Surrogate-model predictions

We ran ML-r2SCAN+rVV10 on trigonal PbSb₂O₆(101̄1) on orthorhombic Ta₃N₅(001) and found that its work of separation W_sep is 2.27 J/m^2.